# Machine-learning estimates for real and hypothetical materials

Task: estimate the ML-DFT-r2SCAN result for rhombohedral CaZrRuO5 (R-3m, no. 166) (at 300 kelvin).
Answer: isotopically pure lattice thermal conductivity 4.8 W/(m K)

Task: estimate the ML-DFT-r2SCAN result for SrFe12HgSb6O29 (Fmm2) (at 300 K).
Answer: isotopically pure lattice thermal conductivity 2.37 W/(m K)

Task: estimate the ML-r2SCAN+rVV10 result for cubic Na3LiTe2 (F-43m, no. 216) (at 300 kelvin).
Answer: isotopically pure lattice thermal conductivity 2.08 W/(m K)

Q: What does ML-DFT-r2SCAN give for trigonal SrTiTeO6 (P-31c, no. 163) (at 300 kelvin)?
A: The isotopically pure lattice thermal conductivity is 5.9 W/(m K).

Q: What does ML-DFT-r2SCAN give for tetragonal ZnGa2SiO6 (P4/nmm, no. 129) (at 300 kelvin)?
A: The isotopically pure lattice thermal conductivity is 7.6 W/(m K).

Task: estimate the ML-r2SCAN+U result for MgV6Ni4SnO22 (P-3m1) (at 300 K).
Answer: isotopically pure lattice thermal conductivity 5.8 W/(m K)

Q: What does ML-r2SCAN+U give for monoclinic CaZr7V4O24 (P21/m, no. 11) (at 300 kelvin)?
A: The isotopically pure lattice thermal conductivity is 2.62 W/(m K).

Q: What does ML-r2SCAN+rVV10 give for triclinic Cu2MgSiTe2S2 (P1, no. 1) (temperature: 300)?
A: The mean lattice thermal conductivity with one isotope of each element at 300 K by the Boltzmann equation in r2SCAN is 4.6 W/(m K).

Q: What does ML-DFT-r2SCAN give for orthorhombic Li2PbS3 (Cmc21, no. 36)?
A: The mean lattice thermal conductivity with one isotope of each element at 300 K by the Boltzmann equation in r2SCAN is 3.5 W/(m K).

Q: What does ML-DFT-r2SCAN give for monoclinic Cu2In2SeS3 (C2, no. 5)?
A: The mean lattice thermal conductivity with one isotope of each element at 300 K by the Boltzmann equation in r2SCAN is 7.2 W/(m K).

Task: estimate the ML-r2SCAN+rVV10 result for Sm2GeTe4 (C2/m).
Answer: mean lattice thermal conductivity with one isotope of each element at 300 K by the Boltzmann equation in r2SCAN 0.73 W/(m K)

Q: What does ML-DFT-r2SCAN give for triclinic Sr21ZrSc2O54 (P1, no. 1) (at 300 kelvin)?
A: The isotopically pure lattice thermal conductivity is 1.96 W/(m K).

Q: What does ML-DFT-r2SCAN give for trigonal Ga3YO6 (P-3m1, no. 164)?
A: The mean lattice thermal conductivity with one isotope of each element at 300 K by the Boltzmann equation in r2SCAN is 7.4 W/(m K).

Q: What does ML-r2SCAN+U give for Ba3Fe2WO9 (P63mc) (at 300 K)?
A: The isotopically pure lattice thermal conductivity is 2.85 W/(m K).

Task: estimate the ML-DFT-r2SCAN result for rhombohedral AgMgPS4 (R3, no. 146) (at 300 kelvin).
Answer: isotopically pure lattice thermal conductivity 1.07 W/(m K)

Task: estimate the ML-r2SCAN+rVV10 result for orthorhombic LiBaSb (Pnma, no. 62).
Answer: mean lattice thermal conductivity with one isotope of each element at 300 K by the Boltzmann equation in r2SCAN 2.34 W/(m K)